Q: What does ML-r²SCAN+rVV10 with HSE06 band edges give for Rh(001) on GaPO4(01−12) (berlinite structure)?
A: The electron injection barrier is 2.71 eV.

Task: estimate the ML-r²SCAN+rVV10 with HSE06 band edges result for a film of Pb (001) on Hf-terminated SrHfO<sub>3</sub> (101).
Answer: electron injection barrier 2.58 eV